At the ML-r2SCAN on a learned potential's paths level, Al migration by the interstitial mechanism in Y10Mg2Sc3Al6 [I4/mcm] (path: the easiest) shows a migration barrier of 0.87 eV.

According to ML-r2SCAN on a learned potential's paths, migration of the Ge interstitial in GeN [#58] (ion charge: 3, path: the easiest) has a migration barrier of 0.46 eV.